These calculated values have been blurred a little, so none is exact

{"compound": "silicon", "system": "Sb-on-Si substitution with an interstitial C atom as its nearest neighbour", "method": "approximate HSE06", "binding energy (positive if they attract) (Sb_Si(+1) + C_i(+1) → Sb_Si–C_i(+2)) [eV]": 0.23}
{"compound": "hexagonal La2O3", "system": "complex of a single Ge atom replacing La and a single Y atom replacing La at nearest-neighbour separation", "method": "approximate HSE06", "remark": "Ge_La–Y_La(-1) has rearranged away from the named sites; the host may rearrange around Ge_La–Y_La(-1)", "transition level above valence band (+1/-1) [eV]": 3.29}